Estimates for ideal, clean interfaces

With surrogate r2SCAN+rVV10, we obtain for Immm Na2PtO2(011) on Ia-3 Y2O3(110) a work of separation W_sep of 1.62 J m-2.
Calculations on B2 YAg(110) covered by bcc Nb(110) with surrogate r2SCAN+rVV10 yield a work of separation W_sep of 2.73 J m-2.
With surrogate r2SCAN+rVV10, we obtain for hexagonal Nb3S4(11-20) covered by cubic V3Sb(100) a work of separation W_sep of 2.06 J m-2.
With surrogate r2SCAN+rVV10, we obtain for P4/mmm CoPt(100) on I4/mcm W2B(001) a work of separation W_sep of 5.56 J m-2.
With surrogate r2SCAN+rVV10, we obtain for rhombohedral BiAlO3(11-20) covered by rhombohedral PdCoO2(0001) (remark: this method failed a lab check: work of separation) a work of separation W_sep of 2.59 J m-2.
With surrogate r2SCAN+rVV10, we obtain for Fm-3m ZrN(100) on I4/mmm WSi2(110) a work of separation W_sep of 2.51 J m-2.
Calculations on Ni(111) on Al-ended Ti2AlC(0001) (211 MAX structure) with surrogate r2SCAN+rVV10 (remark: this method has passed no lab check, and failed one on pairs that react) yield a work of separation W_sep of 4.46 J m-2.
Calculations on cubic SrMg(110) covered by cubic LuPd(111) with surrogate r2SCAN+rVV10 yield a work of separation W_sep of 1.87 J m-2.
Calculations on R-3m RbNdS2(0001) on Pnma CuSbS2(001) with surrogate r2SCAN+rVV10 yield a work of separation W_sep of 0.32 J m-2.
Calculations on W(110) in contact with Sr-terminated SrHfO3(010) with surrogate r2SCAN+rVV10 (remark: this method failed a lab check: a work of adhesion's change between two substrates) yield a work of separation W_sep of 1.23 J m-2.
Calculations on hexagonal Re(10-11) covered by monoclinic CuAl(001) with surrogate r2SCAN+rVV10 yield a work of separation W_sep of 4.16 J m-2.
With surrogate r2SCAN+rVV10, we obtain for cubic LaN(100) covered by α-MoGe2(101) (remark: this method failed a lab check: work of separation) a work of separation W_sep of 1.69 J m-2.